| Compound | Symmetry | Case | Functional | Remark | Donor level (1+/0) above Ev [eV] |
|---|---|---|---|---|---|
| ordered In0.75Al0.25As | No. 215 | As antisite on the In site | ML-hybrid DFT (HSE06) | further charges may be stable | 0.80 |